# Output of a DFT surrogate for possibly hypothetical materials (not simulated directly)

When niobium subnitride (Nb2N) (space group Pmm2) is calculated with ML-r2SCAN, the elastic constant (C44) is 119.8 GPa.

When CuZn(SO4)2 (space group P21/c) is calculated with ML-r²SCAN+U, the largest spin moment within a sphere is 0.75 μB.

When MnTi2CrO6 (space group R3) is calculated with ML-r²SCAN+U, the vibrational free energy (100 K) is 68.6 meV/atom.

When a PtSn2 (111) (Fm-3m)/SrHBr (001) (P4/nmm) stack is calculated with ML-r²SCAN+rVV10 with HSE06 band edges (remark: this method failed a lab check), the hole barrier is 2.78 eV.

We ran ML-r²SCAN and HSE06 on Cu5O2(AsO4)2 (space group P-1) and found that its highest polar longitudinal frequency is 905 cm-1.

We ran ML-r²SCAN shifted to the HSE06 gap on tristrontium tungstate (Sr3WO6) (space group P21/c) and found that its onset of direct absorption at 1 per μm is 4.86 eV.

We ran ML-r²SCAN+U on Fe(PO4)Rh (space group P-1) and found that its mean sound speed is 3.42 km/s.

We ran ML-r2SCAN on Sc2RuSiGa (space group I4cm) and found that its interband ε2 (1.25 eV) is 24.8.